Read every value below as a machine-learned estimate of what the stated method would give, not as a calculation or measurement. Some random noise has been added.

ML-r²SCAN interfacial dopant segregation energy for S substituting for Si where Cu3Se2 (relaxed from COD 9009856) meets silicon(001) (remark: an idealized interface): -2.2 eV.
Note that the ML-HSE binding energy (positive if they attract) (between neutral defects) for Te on Ge's site next to interstitial Ti in diamond-cubic Ge (Fd-3m) is 1.2 eV.
If ML-r2SCAN+rVV10 is used for gallium(010) in contact with WSi-ended pentatungsten trisilicide (110) (W5Si3 type) across an interface containing 1.1e15 Cl atoms per square centimetre (remark: this method has passed no lab check, and failed one on pairs that react), the resulting relaxed adhesion energy (work per area to split the interface, minimized over which surface keeps the impurity) is 0.9 J/m^2.
When In substituting for Si at the interface that silicon(001) forms with Ti2In5 (remark: an idealized interface) is treated with ML-r²SCAN, the interface segregation energy (lowest-energy interface site minus semiconductor bulk site) is about -1.9 eV.
ML-r²SCAN solute segregation energy (energy with the dopant at its preferred interface site less that with it in the semiconductor) for the As-on-Si substitution sitting between the hafnium nitride (rock salt) film and the silicon(110) surface (remark: an idealized interface): -1.3 eV.
For the segregation energy per dopant atom of Al occupying one Ge site located at the germanium(110)/Zr5Ge3 boundary (remark: an idealized interface), ML-r²SCAN yields -0.7 eV.
For palladium on SiGe(110) with the Mn_i defect at the interface (remark: an idealized interface), the solute segregation energy (energy with the dopant at its preferred interface site less that with it in the semiconductor) expected from ML-r²SCAN is -2.3 eV.
Our ML-HSE estimate of the binding energy of the complex for neutral defects (> 0 is attractive) for the Li$_{\mathrm{Si}}$-La$_{\mathrm{Si}}$ complex in zinc-blende SiGe (atomically ordered alloy) is about 1.7 eV.
This section concerns Ru on Ge's site next to interstitial Ni in diamond-cubic Ge (Fd-3m), whose binding energy (positive if they attract) (between neutral defects) in ML-HSE is 1.0 eV.
In the case of the Li-Cd pair (Li(Si)–Cd(Si)) in Si, the association energy (positive means attraction) for neutral pair from neutral constituents from ML-HSE is 1.4 eV.
